ML-r2SCAN with HSE06 band edges gives F at the O position in MgP2O6 (C2/c, no. 15) (in the growth that favours it most) (remark: further charges may be stable) a formation energy with Fermi level at valence band top (charge 0) of 2.39 eV. ML-r2SCAN with HSE06 band edges gives C at the O position in Ra2SrO3 (Immm, no. 71) (in the growth that favours it most) (remark: further charges may be stable) a formation energy with Fermi level at valence band top (charge 0) of 3.53 eV. ML-r2SCAN+rVV10 with HSE06 band edges predicts that Si on Al's site in CdAlSbS (R3m) (in the growth that favours it most) (remark: further charges may be stable) has a formation energy with Fermi level at valence band top (charge 0) of 1.17 eV. ML-r2SCAN with HSE06 band edges predicts that Al at the vanadium position in CdV2O6 (C2/m, no. 12) (in the growth that favours it most) (remark: further charges may be stable) has a formation energy with Fermi level at valence band top (charge 0) of 3.29 eV. ML-r2SCAN with HSE06 band edges predicts that Pm on Ba's site in BaZnAsF (P4/nmm) (in the growth that favours it most) (remark: further charges may be stable) has a formation energy with Fermi level at valence band top (charge 0) of 0.55 eV. ML-r2SCAN with HSE06 band edges gives F at the Se position in ordered Cd0.25Zn0.75Se (P-43m, no. 215) (in the growth that favours it most) (remark: further charges may be stable) a formation energy with Fermi level at valence band top (charge 0) of 1.93 eV. ML-r2SCAN with HSE06 band edges predicts that Ga at the Cu position in CuAl3P2Se2 (P-4m2, no. 115) (in the growth that favours it most) (remark: further charges may be stable) has a formation energy with Fermi level at valence band top (charge 0) of 2.24 eV. ML-r2SCAN with HSE06 band edges predicts that Na on Ag's site in AgHg2GaS4 (I-42m) (in the growth that favours it most) (remark: further charges may be stable) has a formation energy with Fermi level at valence band top (charge 0) of 0.21 eV. ML-r2SCAN with HSE06 band edges predicts that Ti on Si's site in Al4SiO8 (C2/m) (in the growth that favours it most) (remark: further charges may be stable) has a formation energy with Fermi level at valence band top (charge 0) of 0.48 eV. ML-r2SCAN with HSE06 band edges predicts that antisite Cd on the In sublattice in Pr3Cd10In2SnP13 (P21, no. 4) (in the growth that favours it most) (remark: further charges may be stable) has a formation energy with Fermi level at valence band top (charge 0) of 0.74 eV. ML-r2SCAN with HSE06 band edges gives Sc at the vanadium position in V2O5 (Cc, no. 9) (in the growth that favours it most) (remark: further charges may be stable) a formation energy with Fermi level at valence band top (charge 0) of 3.86 eV. ML-r2SCAN with HSE06 band edges predicts that Li on Cu's site in CuIn3Se5 (Fdd2) (in the growth that favours it most) (remark: further charges may be stable) has a formation energy with Fermi level at valence band top (charge 0) of 0.11 eV.